Estimates, from a fitted model

# ML-estimated fundamental gap [eV]; ML-estimated characteristic Debye temperature [kelvin]; ML-estimated thermal conductivity [W/(cm K)]; ML-estimated mean atomic volume [Å³ per atom]
RbSmMnSe3 = 1.9, 181, 0.0112, 29.8
Au<sub>0.08</sub>Nd<sub>1.92</sub>Te<sub>3</sub> = 0.9, 204, 0.0090, 31.2
CsDyMgS<sub>3</sub> = 3.6, 231, 0.0124, 27.4
LaHg<sub>3</sub>(TeCl<sub>3</sub>)<sub>2</sub> = 3.0, 139, 0.00397, 29.5
Al2Hg2AsBr3Cl4 = 3.0, 129, 0.00443, 30.0
WS1.6Se0.4 = 2.0, 251, 0.55, 18.26
AgHo0.9Tl0.1Te2 = 1.0, 177, 0.0062, 28.9
Pd<sub>3</sub>PbO<sub>4</sub> (#223) = 0.35, 309, 0.057, 12.71
Te2GeCd2S2 = 1.7, 184, 0.0089, 27.8
Zn(NCO)<sub>2</sub> = 5.0, 328, 0.0273, 12.79
K<sub>3</sub>PrAs<sub>1.8</sub>P<sub>0.2</sub>Se<sub>8</sub> (#15) = 1.7, 160, 0.0061, 30.5
Ga<sub>0.05</sub>Nb<sub>2.95</sub>Cl<sub>8</sub> = 1.0, 237, 0.0204, 22.5
Zn<sub>3</sub>In<sub>2</sub>Se<sub>6</sub> (#5) = 2.0, 222, 0.0265, 25.3
La0.9Y0.1ZnPO = 1.6, 366, 0.0273, 17.98
NaSbI<sub>6</sub> = 1.6, 107, 0.00460, 41.2
SrMo<sub>2</sub>O<sub>5</sub> = 0.9, 421, 0.0489, 13.22
Co<sub>0.02</sub>Ni<sub>0.98</sub>C<sub>2</sub>S<sub>2</sub>N<sub>2</sub> (#12) = 2.5, 266, 0.052, 16.17
Na<sub>0.19</sub>K<sub>0.81</sub>Ag<sub>2</sub>PS<sub>4</sub> = 2.9, 223, 0.00459, 22.5
Ag2BeGeTe4 = 1.0, 187, 0.0108, 27.8
NaTa<sub>3</sub>(RhO<sub>3</sub>)<sub>4</sub> = 1.5, 422, 0.0383, 11.01
Sr2CdGe2S6O = 3.2, 268, 0.0098, 23.7
La<sub>4</sub>Zr<sub>2</sub>As<sub>2</sub>O<sub>15</sub> = 4.7, 426, 0.0249, 13.97
CaTiGd<sub>2</sub>O<sub>6</sub> = 3.9, 460, 0.0206, 12.81
Ge4Sb4Ru = 0.59, 289, 0.0258, 23.3
Cu<sub>2.03</sub>Pb<sub>0.03</sub>Zn<sub>1.02</sub>Ge<sub>0.57</sub>Si<sub>0.41</sub>Se<sub>4</sub> (#82) = 1.6, 265, 0.0179, 21.6
NaCaSb = 1.4, 267, 0.0218, 29.2
Se<sub>0.05</sub>S<sub>0.95</sub> (#166) = 2.5, 185, 0.0148, 25.7
CoC<sub>2</sub>N<sub>2</sub>O<sub>2</sub> = 3.9, 350, 0.0425, 13.04
Cs<sub>2</sub>Rb<sub>2</sub>PtSe<sub>4</sub> = 1.6, 130, 0.00499, 35.2
Fe<sub>2</sub>SbAsSe<sub>5</sub> = 0.66, 198, 0.0156, 22.6
Er<sub>0.98</sub>Dy<sub>0.02</sub>Ni<sub>0.96</sub>Sb = 0.17, 315, 0.0322, 20.7
Sr<sub>0.97</sub>Ba<sub>0.03</sub>YAgTe<sub>3</sub> = 1.5, 186, 0.0089, 30.4